ML estimates:

CaCuZn30O32 [P4/mmm], at 300 K by ML-r²SCAN => heat capacity weighted anharmonic linewidth percent of frequency 3.22
Hf$_{2}$Cu$_{2}$AgPO$_{8}$ [P-3, No. 147], evaluated at temperature T = 300 K by ML-r²SCAN => heat capacity weighted anharmonic linewidth percent of frequency 7.17
copper germanium sulphide [Cmc2$_{1}$, No. 36], evaluated at temperature T = 300 K by ML-r²SCAN => heat capacity weighted anharmonic linewidth percent of frequency 2.94
Sr$_{4}$Cu$_{2}$WCrO$_{12}$ [P4/m, No. 83], evaluated at temperature T = 300 K by ML-r²SCAN => heat capacity weighted anharmonic linewidth percent of frequency 4.90
K$_{3}$Sc$_{2}$SbO$_{6}$ [C2/m, No. 12], evaluated at temperature T = 300 K by ML-r²SCAN+U => heat capacity weighted anharmonic linewidth percent of frequency 3.26
antifluorite magnesium methanide, evaluated at temperature T = 300 K by ML-r²SCAN => heat capacity weighted anharmonic linewidth percent of frequency 1.44
BeInNbF$_{6}$ [P312, No. 149], evaluated at temperature T = 300 K by ML-r²SCAN+U => heat capacity weighted anharmonic linewidth percent of frequency 7.81
trizirconium tetranitride [I-43d, No. 220], evaluated at temperature T = 300 K by ML-r²SCAN+rVV10 => heat capacity weighted anharmonic linewidth percent of frequency 1.44